Crystal  Space group  System  Functional  Remark  Result
a-ZrO2/crystalline MoTi interface, interfacial oxygen 4.5 nm⁻²  -  -  ML-r²SCAN  a learned potential made the glass  unrelaxed work of separation 3.8 J/m²
SnGe2  Fd-3m, cubic  (2 1 1) surface  ML-r²SCAN  -  work function 4.6 eV
CuPd(110)–Sc2Si2O7(111) (thortveitite structure) interface  -  -  ML-r2SCAN+rVV10 with HSE06 band edges  -  electron barrier 2.5 eV
AgAlSe2(101) deposited on Cs2O(0001)  -  -  ML-r2SCAN+rVV10  this method failed a lab check  work of separation 0.4 J/m²